| crystal | space group | system | theory | remark | result |
|---|---|---|---|---|---|
| AsSZr2 | P4/mmm | - | ML-DFT (r2SCAN) | - | reflectance at 450 nm 43 % |
| intermetallic WPd2Sn3 | Cmmm | - | ML-DFT (r2SCAN) | - | reflectance at 450 nm 50 % |
| Zr10Nb3ZnSb4As2 | P-3m1 | - | ML-DFT (r2SCAN) | probably metallic, and in good metals electrons carry most of the heat | κ_L,min 0.82 W/(m K) |
| intermetallic BaPd2In5 | Immm | - | ML-DFT (r2SCAN) | - | real dielectric function ε_1(633 nm) -13 |
| intermetallic TaPt7 | Fm-3m | neutral Ta-site vacancy (V(Ta)) | ML-DFT (r2SCAN) | - | vacancy-induced Δμ_tot 0.00 μ_B |
| C7H5FN2S | P21/c | for T = 300 K | ML-DFT (r2SCAN) | - | phonon thermal diffusivity 0.9 mm²/s |
| Cs3Tl2Br5 | C2/m | - | ML-r²SCAN+rVV10 shifted to the HSE06 gap | - | Abbe number 22 |
| As4Ba3Sc4Sr3Zn4 | C2/m | - | ML-r²SCAN+rVV10 | - | absorptive part of the interband relative permittivity at 1 eV 16 |
| intermetallic HfPt6Ag | P4/mmm | - | ML-DFT (r2SCAN) | - | largest intraband plasma frequency 5.3 eV |
| manganese indium lutetium sulfide MnIn2Lu2S6 | C2/m | for T = 300 K | ML-DFT (r2SCAN) | - | four-phonon share of heat-carrying phonon scattering in per cent 17 |
| intermetallic NiCoIr2 | Cmcm | - | ML-DFT (r2SCAN) | - | C66 132 GPa |
| CdZn4Te4S | Imm2 | Cu on Zn's site | ML-r²SCAN+rVV10 with HSE06 band edges | further charges may be stable | (+1/0) donor level below the conduction band 2.1 eV |
| intermetallic CaPdGa2 | Cmcm | - | ML-DFT (r2SCAN) | - | C33 91 GPa |
| tin vanadium oxide SnV2O6 | P-1 | - | ML-r²SCAN+U | - | saturation magnetisation μ_0M_s 0.23 T |
| KCrS2 | R-3m | at 300 K | ML-DFT (r2SCAN) | - | κ_lat (c axis) 5 W/(m K) |
| F6HHgRb | P-1 | - | ML-DFT (r2SCAN) | - | predicted fundamental gap including spin–orbit effects 1.1 eV |